Machine-learning estimates for known or invented materials (not calculations).

Crystal	Space group	Method	Static k value
Sb4I3Cl9F8	P-1	ML-DFT (r2SCAN)	6.00
BaAl4O7	Pmn21	ML-DFT (r2SCAN)	11.2
FrF	Fm-3m	ML-DFT (r2SCAN)	9.6
KLaSiO4	Pnma	ML-r2SCANh	11.1
PbTl2Se4	Pnma	ML-DFT (r2SCAN)	50.0
Ba2HCl2F	P4/nmm	ML-DFT (r2SCAN)	8.3
BaLiInBi2Te6	C2/c	ML-r2SCAN and r2SCAN+rVV10	43.0
Tl2PtBr4Cl2	C2/m	ML-r2SCAN and r2SCAN+rVV10	13.1
AgAlSi2O6	C2/c	ML-DFT (r2SCAN)	6.30
MnBe2Cd2Se5	P3	ML-r2SCAN and r2SCAN+rVV10	9.1
Rb2Hg2PdBr8	C2/m	ML-r2SCAN and r2SCAN+rVV10	8.3
Rb2NbV2Pb2Se7	P-1	ML-r2SCAN and r2SCAN+rVV10	20.8
CsErO2	P63/mmc	ML-DFT (r2SCAN)	16.1
ordered Cd0.5Zn0.5O	P3m1	ML-DFT (r2SCAN)	11.6
Mg3NiAg2F10	Cmcm	ML-DFT (r2SCAN)	6.54
C20H14O2	P-1	ML-r2SCAN, with HSE06's ε∞	3.93